Surrogate-model predictions

| Formula | Theory | Remark | Separation work [J m⁻²] |
|---|---|---|---|
| Sn-terminated CaSnO3(010) with a Be(0001) overlayer | ML-r²SCAN+rVV10 | this method failed a lab check: a work of adhesion's change between two substrates | 2.35 |